Surrogate-model predictions

SiC (F-43m), Sn migration by the vacancy mechanism, 3C, on C's site, paired with a vacancy of C, charge -2 by ML-estimated r2SCAN → migration barrier 4.91 eV
corundum alumina, migration of the C interstitial, neutral by ML-predicted HSE06 → migration barrier 2.8 eV
ZnTe (F-43m), Mo migration by the interstitial mechanism, zinc-blende, charge +1 by ML-estimated HSE06 → migration barrier 1.09 eV
tetragonal zirconia, migration of the C interstitial, neutral by estimated r2SCAN → migration barrier 1.75 eV
rutile germanium dioxide, migration of the Co interstitial, neutral by surrogate r2SCAN → migration barrier 0.36 eV
zinc-blende gallium phosphide, P-vacancy-assisted migration of P-site F, +1 charge state by ML-estimated r2SCAN → migration barrier 2.62 eV
fluorite-type calcium fluoride, F-vacancy-assisted migration of F-site As, -1 charge state by surrogate r2SCAN → migration barrier 2.04 eV
orthorhombic yttrium fluoride, migration of the Co interstitial, +1 charge state by ML-predicted r2SCAN → migration barrier 1.39 eV
diamond-cubic carbon, C-vacancy-assisted migration of C-site Ti, neutral by ML-estimated r2SCAN → migration barrier 8.42 eV
zinc-blende gallium antimonide, migration of the P interstitial, -1 charge state by ML-r2SCAN → migration barrier 0.7 eV
wurtzite gallium nitride, migration of the O interstitial, +2 charge state by surrogate r2SCAN → migration barrier 1.87 eV
zinc-blende ZnSe, Se-vacancy-assisted migration of Se-site C, -2 charge state by estimated HSE06 → migration barrier 2.41 eV